Predictions of a model fitted to DFT for possibly hypothetical materials (not simulated directly):

Compound & Space group & Method & Result \\
\hline
hexagonal yttrium manganite & No. 176 & ML-r2SCAN meta-GGA & clamped-ion permittivity ε∞ computed with the r2SCAN functional 5.16 \\
Ba2Mg2CuP3 & P63/mmc & ML-HSE06 hybrid DFT & clamped-ion dielectric permittivity ε(∞) 8.1 \\
N-phase sodium niobate & - & ML-r²SCANh & clamped-ion dielectric permittivity ε(∞) 4.46 \\
rhombohedral HoBSb₇Cl₇O₂₄ & No. 148 & ML-r2SCAN meta-GGA & clamped-ion permittivity ε∞ computed with the r2SCAN functional 3.56 \\
rhombohedral Na₄Y₃ScS₈ & No. 166 & ML-r²SCAN and r²SCAN+rVV10 & clamped-ion dielectric permittivity ε(∞) 4.97 \\
Gd7LuGa8O24 & Cm & ML-HSE06 hybrid DFT & clamped-ion dielectric permittivity ε(∞) 4.10 \\
orthorhombic Ba₂ZnAs₂ & No. 36 & ML-HSE06 hybrid DFT & clamped-ion dielectric permittivity ε(∞) 9.1 \\
hexagonal Zr₇IrSe₇F₁₈ & No. 187 & ML-HSE06 hybrid DFT & clamped-ion dielectric permittivity ε(∞) 5.34 \\